# Neural-network predictions for materials that may not exist (not first-principles results)

Crystal, Space group, System, Theory, Remark, Result
CrTaO4, "I41md, no. 109", -, "ML-r2SCAN, with HSE06's ε∞", -, static dielectric constant κ 29
Al8Ac3Li7O20, "Pna21, no. 33", N incorporated on the O sublattice, ML-r2SCAN with HSE06 band edges, further charges may be stable, acceptor level (1−/0) above E_v 2.3 eV